According to ML-r²SCAN, HoPt6Ge4 [P-6m2] has a R at λ = 450 nm of 47.7 %.
According to ML-r²SCAN, tetragonal Hf4IrZn [P4/mmm] has a R at λ = 450 nm of 51.6 %.
At the ML-r²SCAN level, tetragonal RhGa8 [I4/m] shows a R at λ = 450 nm of 71.8 %.
At the ML-r²SCAN level, monoclinic SnTe2Pd2S2 [C2/m] shows a R at λ = 450 nm of 47.3 %.